{"compound": "BaLa4ZnSi3O14", "space_group": "F222", "method": "ML-DFT (r2SCAN)", "c_v at 298 K [J/g·K]": 0.40}
{"compound": "ordered Zr3In0.5Ga0.5Re8", "space_group": "P-3", "method": "ML-DFT (r2SCAN)", "E(lowest non-FM order) − E(FM) [meV per magnetic atom]": 1}
{"compound": "Sr3MgIrO6", "space_group": "R-3c", "method": "ML-DFT (r2SCAN)", "mean vibrational frequency [cm-1]": 295}
{"compound": "Y3SnTe2", "space_group": "P-3m1", "method": "ML-DFT (r2SCAN)", "imaginary dielectric function ε_2 (interband only) at 5 eV": 8.0}